Estimates for ideal, clean interfaces

orthorhombic Mg2SiO4 (101)/rhombohedral CuInO2 (11-20) was studied in ML-estimated r2SCAN+rVV10, where its work of separation equals 2 J m⁻².
Within ML-estimated r2SCAN+rVV10, cubic Yb (100)/tetragonal Zr3Ge (100) is found to have a work of separation of 2 J m⁻².
Within ML-estimated r2SCAN+rVV10, P213 PtAl(100) on P-62m Pt2Ge(10-10) is found to have a work of separation of 3.1 J m⁻².
cubic SrHg (111)/rhombohedral AlF3 (0001) was studied in ML-estimated r2SCAN+rVV10 (remark: this method failed a lab check: work of separation), where its work of separation equals 1.5 J m⁻².
B2 TiRe (111)/D03 LaMg3 (111) was studied in ML-estimated r2SCAN+rVV10, where its work of separation equals 3.3 J m⁻².
Within ML-estimated r2SCAN+rVV10, tetragonal Mo5Si3 (110)/monoclinic TaSb2 (10-1) is found to have a work of separation of 2.1 J m⁻².
Within ML-estimated r2SCAN+rVV10, tetragonal PbTiO3 (100)/orthorhombic SrHfO3 (101) is found to have a work of separation of 3.1 J m⁻².
Within ML-estimated r2SCAN+rVV10, cubic TaC (100)/fcc Ni (110) is found to have a work of separation of 3.1 J m⁻².
Within ML-estimated r2SCAN+rVV10, pyrite-type PdAs2 (100)/rhombohedral ZnTiO3 (0001) (remark: this method failed a lab check: work of separation) is found to have a work of separation of 0.7 J m⁻².
Within ML-estimated r2SCAN+rVV10, cubic Nb3Al2C (110)/monoclinic TiS3 (001) (remark: this method failed a lab check: work of separation) is found to have a work of separation of 2.5 J m⁻².
Within ML-estimated r2SCAN+rVV10, I4/mmm NbGa3(101) on P63/mmc BaNiO3(10-10) (remark: this method failed a lab check: work of separation) is found to have a work of separation of 1.4 J m⁻².
Within ML-estimated r2SCAN+rVV10, tetragonal Bi2O2Te (103)/rhombohedral RbSmO2 (10-14) is found to have a work of separation of 0.7 J m⁻².